Estimates, from a fitted model

ML-estimated refractive index
Mn0.98Co0.0025Cu0.0075Sn0.97Al0.04B2O6 = 1.83
R-3 Be2GeSe4 = 2.59
Zn0.8874Cd0.0986Te0.755Ta0.259 = 2.98
Pa-3 Te0.2955RuS1.6745 = 3.84
N2Tl12CuCl4O2 = 2.72
NH4Fe(NH3)F4 = 1.49
F2 = 1.41
TeH8Br6O2 = 1.87
Na2I4Te = 2.30
Cs3ZnNdP4O14 = 1.61
SmScS3 = 2.77
CaGe2RuO7 = 1.94
Pbca Si3PbO7 = 1.77
Mg(NH3)2Br2 = 1.67
Na2HTaO4·H2O = 1.65
Cs2Mg5As4 = 2.78